This document contains no calculations or measurements, only machine-learned estimates of what each named method would give. Some random noise has been added.

For a film of RuAl(110) on WC-ended ζ-Fe2N-type W2C(110) with 11.3 atoms/nm² of N at the interface (remark: not checked against measurements), the relaxed separation work expected from estimated r2SCAN is 1.9 J/m².
As for the Ru_i defect at the boundary between Si(111) and a film of Nb3Ge (remark: an idealized interface), the minimum segregation energy (interface minus semiconductor interior, at the most favourable site) with estimated r2SCAN comes out at -2.86 eV.
This section concerns a film of Cu3Au(111) on MgO(001) (rock salt structure) with B impurities at 1.1e15 cm⁻² at the interface (remark: not checked against measurements), whose relaxed interfacial work of separation in estimated r2SCAN is 0.57 J/m2.
Method: estimated HSE06; property: neutral-state binding energy; structure: a defect pair in germanium with a single Ti interstitial next to Mn at an interstitial site; value: 2.1 eV.
Within estimated r2SCAN, the relaxed film-substrate work of separation for the Ca(111)-on-N-ended Ta2N(11-21) (ε-Fe2N structure) interface carrying 2.9e14 Cr atoms per square centimetre (remark: not checked against measurements) comes to 2.0 J/m2.
With exchange and correlation described by estimated r2SCAN, the segregation energy (final minus initial energy as the dopant leaves the semiconductor interior for the best interface site) for the HfGa2 (relaxed from COD 1522868)/Ge(001) heterointerface hosting As occupying one Ge site (remark: an idealized interface) is about -1.1 eV.
